ML-r2SCAN gives Bi3Tc on amorphous Al2O3 with 4.5 O/nm² between them (remark: a learned potential made the glass) an unrelaxed work of adhesion of 1.57 J m-2.
ML-r2SCAN gives MgPtPd6 in R-3 a Drude plasma energy ħΩ_p of 4.00 eV.
ML-HSE06 predicts that triclinic As3 Ir1 O9 in #2 has a predicted band gap of 2.52 eV.
ML-r²SCAN+rVV10 with HSE06 band edges predicts that F-43m SiGe(110) on Pnma Ca2Si(001) has a valence band offset ΔEv (positive if lower in Ca2Si) of -0.01 eV.